Calculated results with some random noise added

compound; space group; case; method; remark; result
monoclinic HfO2; P21/c; Al on Hf's site next to interstitial F; approximate HSE; "Al_Hf–F_i(0) can rearrange into a lower defect; Al_Hf–F_i can rearrange into a lower defect"; E_CBM - E(0/2-) 3.58 eV
3C-CSi; No. 216; carbon divacancy; approximate HSE; -; E_CBM - E(4+/3+) 1.72 eV